Estimates, from a fitted model

compound | ML-estimated electrical resistivity [μΩ cm]
YNIn (Pnma): 49.5
Ta0.9Nb0.1C0.93: 32.2
Sc2CdSi2: 46.4
CeAl2Fe2: 120
EuAg1.116Li0.744As2: 188
SrFeCo3NiAs5: 117
Sm3MgN: 112
Ti4Zn2O: 95
Ca5Ga3: 53
Ca5CuSn3: 88
Ho2Rh2Pb: 39.6
GdPb3B: 81
CsRu2Sb2: 126
Ge4Ta5: 139
BiP: 133
CsPd2Se2: 198
YPd2: 33.0
Pt3Tl2Se2: 131
Hf0.9Yb0.1C0.967: 51
Ti2MnC: 80
AsNi2: 66
Ir2O6Tl: 62
Ta0.95Er0.05Se2: 282
Sm4Ge6Rh7: 80